Machine-learning estimates, not calculations

According to ML-predicted r2SCAN+rVV10, I4/mcm Zr2Ni(110) on P63/mmc Ho(0001) has an ideal work of separation of 3.13 J m⁻². At the ML-predicted r2SCAN+rVV10 level, a film of AuZn (100) on ZrSiS (001) shows an ideal work of separation of 1.04 J m⁻². At the ML-predicted r2SCAN+rVV10 level, a film of MgH2 (110) on KCl (100) shows an ideal work of separation of 0.25 J m⁻². At the ML-predicted r2SCAN+rVV10 level, a Ce (111) coating on InTaO4 (−111) (wolframite type) (remark: this method failed a lab check: a work of adhesion's change between two substrates) shows an ideal work of separation of 2.74 J m⁻². At the ML-predicted r2SCAN+rVV10 level, Fm-3m TiN(100) on Pm-3m ZrRu(110) shows an ideal work of separation of 2.39 J m⁻². At the ML-predicted r2SCAN+rVV10 level, I4/mmm TiGa3(101) on Fm-3m Cu(111) shows an ideal work of separation of 2.91 J m⁻². At the ML-predicted r2SCAN+rVV10 level, P-421c Pd4Se(110) on Fm-3m Ir(110) shows an ideal work of separation of 4.65 J m⁻². At the ML-predicted r2SCAN+rVV10 level, a film of CeO2 (111) on BiI3 (0001) shows an ideal work of separation of 0.28 J m⁻². According to ML-predicted r2SCAN+rVV10, a film of TaB2 (0001) on ZrAl3 (101) has an ideal work of separation of 4.13 J m⁻². At the ML-predicted r2SCAN+rVV10 level, a TiAl (101) coating on CaCO3 (10−14) (calcite type) (remark: this method failed a lab check: a work of adhesion's change between two substrates) shows an ideal work of separation of 0.96 J m⁻². At the ML-predicted r2SCAN+rVV10 level, a film of Na2S (111) on BP (110) shows an ideal work of separation of 0.38 J m⁻². At the ML-predicted r2SCAN+rVV10 level, Fm-3m TaN(100) on Fm-3m BaS(100) (remark: this method failed a lab check: work of separation) shows an ideal work of separation of 0.95 J m⁻². At the ML-predicted r2SCAN+rVV10 level, a film of SrTl (110) on NbTe4 (100) shows an ideal work of separation of 1.14 J m⁻². At the ML-predicted r2SCAN+rVV10 level, a film of FePt (100) on La4Ti3O12 (10-14) (remark: this method failed a lab check: work of separation) shows an ideal work of separation of 1.39 J m⁻². At the ML-predicted r2SCAN+rVV10 level, a Hf (0001) coating on Si2N2O (010) (sinoite type) (remark: this method failed its lab check) shows an ideal work of separation of 3.02 J m⁻². At the ML-predicted r2SCAN+rVV10 level, a film of WC (10-10) on Dy (10-10) shows an ideal work of separation of 4.01 J m⁻². According to ML-predicted r2SCAN+rVV10, a film of SrNbO3 (101) on ThTe (100) has an ideal work of separation of 3.25 J m⁻². According to ML-predicted r2SCAN+rVV10, a film of NbRu (111) on CaHBr (001) (remark: this method failed a lab check: work of separation) has an ideal work of separation of 0.54 J m⁻². At the ML-predicted r2SCAN+rVV10 level, R-3m KPrS2(10-14) on F-43m InAs(110) shows an ideal work of separation of 0.53 J m⁻². According to ML-predicted r2SCAN+rVV10, TiN(001) on NiSi(011) (MnP structure) (remark: this method has passed no lab check, and failed one on pairs that react) has an ideal work of separation of 1.74 J m⁻². According to ML-predicted r2SCAN+rVV10, a film of SrZrN2 (10-14) on NdCuS2 (001) has an ideal work of separation of 0.94 J m⁻². At the ML-predicted r2SCAN+rVV10 level, a film of Ir3Si (110) on PtGe (001) shows an ideal work of separation of 3.64 J m⁻². At the ML-predicted r2SCAN+rVV10 level, a film of LuS (100) on LaPt2 (110) shows an ideal work of separation of 2.24 J m⁻². At the ML-predicted r2SCAN+rVV10 level, a film of Co3O4 (100) on Ba2SnO4 (001) shows an ideal work of separation of 1.73 J m⁻².